A fitted model's guesses for materials that may not exist (not simulated directly)

Crystal, Space group, Functional, Result
Ca2GaSn3, I4_1/amd, ML-r²SCAN, spectral extent of optical hyperbolicity 0.00 eV
Hf2Co2GaSb, I-42d, ML-r²SCAN, predicted bandgap volume deformation potential α_V -0.5 eV